Surrogate-model predictions

Task: estimate the surrogate r2SCAN+rVV10 result for I4/mmm In(101) on Cmc21 Ge2ON2(110) (remark: this method failed a lab check: work of separation).
Answer: separation work 1.47 J/m²

Task: estimate the surrogate r2SCAN+rVV10 result for Pd(100) (Fm-3m) with a MoP2(111) (Cmc21) overlayer.
Answer: separation work 3.52 J/m²

Task: estimate the surrogate r2SCAN+rVV10 result for Sc2Si2O7(010) (C2/m) with an Al(111) (Fm-3m) overlayer (remark: this method failed a lab check: work of separation).
Answer: separation work 1.1 J/m²

Q: What does surrogate r2SCAN+rVV10 give for Pm-3m YMg(100) on P63/mmc PtSn(10-10)?
A: The separation work is 2.46 J/m².